These calculated values have been blurred a little, so none is exact

approximate r2SCAN gives interstitial H diffusion in TiN in Fm-3m (rock-salt) a migration enthalpy (in all three dimensions) of 0.91 eV. approximate HSE06 gives substitutional nitrogen on the oxygen sublattice paired with nitrogen replacing an oxygen atom in rock-salt MgO a fixed-charge binding energy for N_O(+1) + N_O(+1) → N_O–N_O(+2) of 2.95 eV.